Q: What does ML-HSEsol give for K2Dy2Cd2SiTe8 (space group Ama2)?
A: The electronic permittivity is 6.48.

Task: estimate the ML-DFT-r2SCAN result for a single Bi ↔ V site swap in VGe3Bi8O24 (space group P21/c) (charge: 0).
Answer: energy to exchange two nearby atoms 0.90 eV

Q: What does ML-DFT-r2SCAN give for a-Sr0.72Ga0.28O1.14 (remark: a learned potential made the glass)?
A: The formation energy is -2.74 eV/atom.

Q: What does ML-r²SCAN+rVV10 give for amorphous Zn75Mg25 oxide (remark: a learned potential made the glass)?
A: The formation energy is -1.83 eV/atom.

Task: estimate the ML-r²SCAN+rVV10 result for BaGa6Bi4 (space group P-6m2).
Answer: formation energy -0.08 eV/atom

Q: What does ML-DFT-r2SCAN give for Pt3Ga2Bi (space group Cmcm)?
A: The estimated band gap is 0.00 eV.

Q: What does ML-DFT-r2SCAN give for Hf2WAu (space group R3m)?
A: The resistivity at 300 K is 26.2 μΩ cm.

Task: estimate the ML-DFT-r2SCAN result for In in Ir at 500 K.
Answer: free energy of segregation to grain boundaries -0.81 eV